Estimates, from a fitted model

Each compound, then its ML-estimated band gap [eV]
InNaOSe, 2.53
Cd4GeS5.7Se0.3Co0.005, 2.47
Cs2AgBiCl3.88I2.12, 2.41
Hf2MoO5, 1.42
Ba2NdTaO6, 4.36
ZnCdSiO4, 4.26
Ca0.988Bi0.012O, 6.05
Co5.7Mg0.3O13, 0.99
KGe0.98C0.02Cl3 [P21/m, monoclinic], 3.89
Cs3Bi0.5Sb1.5Br9, 2.42
ZrCd3S2Cl6, 3.35
Sr2BiTaO6, 3.02
Cu2S4Si0.85Sn0.15Zn [I-4], 2.62
Na3NiAsCO7 [P21/m, monoclinic], 3.98
Ba2MnCl2O2, 3.57
TlEr0.06In0.94Te2.04, 0.77
Na0.08Li1.92CdGeO4, 4.20
CsSi5BO12, 7.75
Si0.98Au0.02, 0.96
Ba3P0.2Sb0.8N, 1.04
Sr2V3BiO11, 2.51
Mg3AsS4Cl [P63mc, hexagonal], 3.10
SrNaY4.99Nd0.01O9, 5.60
Al0.135Ga0.365In0.5Sb, 0.57